Rough figures, taken from calculations and perturbed at random

Compound & Symmetry & System & Theory & Remark & Result \\
\hline
wurtzite ZnO & - & Na atom occupying a Zn site paired with a vacant Zn site & approximate HSE06 & the host may rearrange around Na_Zn–v_Zn(0); a level of Na_Zn may be missing & binding energy of the complex formed via Na_Zn(-1) + v_Zn(+1) → Na_Zn–v_Zn(0) 1.05 eV \\
alpha-Al2O3 & - & Zr at an Al site paired with interstitial H & approximate HSE06 & - & binding energy (positive if they attract) (Zr_Al(-1) + H_i(-1) → Zr_Al–H_i(-2)) 1.06 eV \\
diamond & - & Mg substituting for C next to a C vacancy & approximate HSE06 & - & binding energy for Mg_C(+1) + v_C(0) → Mg_C–v_C(+1) 7.91 eV \\
monoclinic HfO2 & - & In_Hf-S_O pair & approximate HSE06 & a level of In_Hf–S_O may be missing & binding energy (positive if they attract) (between neutral defects) 1.78 eV \\
wurtzite GaN & - & Be atom occupying a Ga site next to F at a N site & approximate HSE06 & - & binding energy for E_F pinned at mid-gap 1.63 eV \\
InGaZnO4 & P2/m & first-neighbour pair formed by a vacancy left by a missing In atom and the Li-on-Zn substitution, an ordered alloy & approximate HSE06 & Li_Zn–v_In can rearrange into a lower defect & binding energy of the -3 complex -0.09 eV \\
Hf0.5Zr0.5O2 in hafnia's polar orthorhombic form, with Hf and Zr in alternate (001) planes & - & one H atom in an interstitial position in the first coordination shell of a single Ta atom replacing Hf & approximate HSE06 & some electrons of Ta_Hf–H_i(-6) may be the host's own; Ta_Hf–H_i(-6) may not be converged; the host may rearrange around Ta_Hf–H_i(-6); Ta_Hf(-5) may not be converged & binding energy (positive if they attract) (Ta_Hf(-5) + H_i(-1) → Ta_Hf–H_i(-6)) 0.59 eV \\
zinc-blende CdTe & - & nearest-neighbour pair of As on the Te sublattice and the H interstitial & approximate HSE06 & - & neutral complex dissociation energy 2.55 eV \\